non-crystalline Sc-La-O (cation ratio Sc:La = 89:11); ML-r2SCAN+rVV10 (remark: a learned potential made the glass); Young's modulus of elasticity 129 GPa
non-crystalline aluminum magnesium silicon potassium oxide (Mg/(Al+Mg+Si+K) = 0.23, Si/(Al+Mg+Si+K) = 0.16, K/(Al+Mg+Si+K) = 0.05); ML-r2SCAN+rVV10 (remark: a learned potential made the glass); Young's modulus of elasticity 112 GPa
amorphous Zr59Co41; ML-r2SCAN (remark: a learned potential made the glass; the modulus is about 15% above a fully relaxed glass's); Young's modulus of elasticity 81 GPa
amorphous Ga33La7Se60; ML-r2SCAN+rVV10 (remark: a learned potential made the glass); Young's modulus of elasticity 36 GPa
non-crystalline tantalum zirconium titanium oxide (Zr/(Ta+Zr+Ti) = 0.18, Ti/(Ta+Zr+Ti) = 0.09); ML-r2SCAN+rVV10 (remark: a learned potential made the glass); Young's modulus of elasticity 99 GPa
non-crystalline yttrium indium boron oxide (Y$_{0.71}$In$_{0.18}$B$_{0.11}$O$_{1.5}$); ML-r2SCAN+rVV10 (remark: a learned potential made the glass); Young's modulus of elasticity 107 GPa
amorphous Si81Al19 oxynitride with 73% N; ML-r2SCAN+rVV10 (remark: a learned potential made the glass); Young's modulus of elasticity 212 GPa
non-crystalline phosphorus titanium tungsten oxide (Ti/(P+Ti+W) = 0.32, W/(P+Ti+W) = 0.19); ML-r2SCAN+rVV10 (remark: a learned potential made the glass); Young's modulus of elasticity 56 GPa